These calculated values have been blurred a little, so none is exact

approximate HSE gives the F-vacancy pair (FO–VHf) in monoclinic HfO₂ (remark: the host may rearrange around F_O–v_Hf(+1); the host may rearrange around F_O–v_Hf(0)) a (+/0) thermodynamic transition level above the valence band edge of 0.89 eV.

approximate HSE predicts that the F-Y pair (FO–YAl) in alpha-Al₂O₃ (remark: some electrons of F_O–Y_Al(-2) may be the host's own) has a binding energy (> 0 is attractive) for Fermi level at the conduction band minimum of 1.83 eV.